## PdPt<sub>2</sub> (Fd-3m)
ML-r2SCAN results
resistivity ρ at 300 K: 13.5 micro-ohm cm

## P4/mmm FePd(100) on Fd-3m MgSc2S4(110)
ML-r2SCAN+rVV10 results
remark: this method failed a lab check
work per unit area to separate the interface into two free surfaces: 1.50 J m⁻²

## BaSe (100)/YNbO<sub>4</sub> (010) [P2/c] stack
ML-r2SCAN+rVV10 results
remark: this method failed a lab check
work per unit area to separate the interface into two free surfaces: 0.52 J m⁻²

## Mg6Tl8Br5Cl15 (P2/m)
ML-r2SCAN+rVV10 results
E<sub>f</sub>: -1.66 eV/atom

## In<sub>3</sub>Te (R-3m), (10-17) surface plane
ML-r2SCAN+rVV10 results
surface energy per unit area: 0.46 J m⁻²

## crystalline ScTaN<sub>2</sub> on an a-HfSiO<sub>4</sub> substrate, interfacial oxygen 2 nm⁻²
ML-r2SCAN results
remark: a learned potential made the glass; this method failed a lab check
gate electrode EWF: 4.34 eV

## Mn<sub>15</sub>O<sub>16</sub> (Cmmm)
ML-r2SCAN+U results
predicted bandgap: 1.08 eV

## TiAlN<sub>2</sub> (001) [rock salt (100)]/AlO<sub>2</sub>H (100) stack
ML-r2SCAN+rVV10 results
remark: this method failed a lab check
work per unit area to separate the interface into two free surfaces: 0.96 J m⁻²